Surrogate-model predictions

* polar orthorhombic hafnium oxide (space group Pca2_1, no. 29), interstitial Pd diffusion, q = 0: ML-HSE06 migration barrier 1.27 eV